Machine-learning estimates, not calculations

Within surrogate HSE06, a complex of a Hf atom occupying a Si site and N at an O site in Si2N2O [Cmc21] is found to have an energy gain upon Hf_Si(0) + N_O(+1) + 2 h⁺ → Hf_Si–N_O(+3) of 1.16 eV.

Within estimated HSE06, a vacancy on the W sublattice adjacent to W on the Se sublattice in bulk 2H-WSe2 is found to have a binding energy associated with W_Se(0) + v_W(-2) → W_Se–v_W(-2) of 0.86 eV.